| crystal | space group | functional | hole density-of-states effective mass [m_e] |
|---|---|---|---|
| KTl₄In₇Sn₃Te₁₉ | C2 | ML-r2SCAN+rVV10 | 1.90 |
| palladium vanadium oxide (PdV₂O₆) | P3̄1m | ML-DFT (r2SCAN) | 4.8 |
| TaBr₂Cl₂ | Immm | ML-r2SCAN+rVV10 | 20.6 |
| SiTeS | Cmmm | ML-r2SCAN+rVV10 | 1.76 |
| NdCrSe3 | P1 | ML-DFT (r2SCAN) | 0.88 |
| K3Zn2NiF9 | P-3m1 | ML-r2SCAN+U | 6.5 |
| Y₃Sc₅SiO₁₄ | P321 | ML-DFT (r2SCAN) | 6.2 |
| Ba₂SrPoO₆ | R3̄ | ML-DFT (r2SCAN) | 8.9 |